{"formula": "tetragonal PdRb2Br4F2", "sg": "I4/mmm", "xc": "ML-DFT (r2SCAN)", "hole mass [m_e]": 1.02}